At the ML-DFT (r2SCAN) level, Zn$_2$LaGaO$_5$ (space group P2$_1$/c, no. 14) shows a ΔE$_f$ of -2.31 eV/atom.